crystal  space group  theory  static dielectric constant
La6Zn3H20C12O24  Cmce  ML-r2SCAN meta-GGA  8
Ca2BAsN4  I-4  ML-r2SCAN meta-GGA  16
Tl2MgSiS4  I-42m  ML-r2SCAN meta-GGA  24
SrGa2Si2O8  P21/c  ML-r2SCAN meta-GGA  7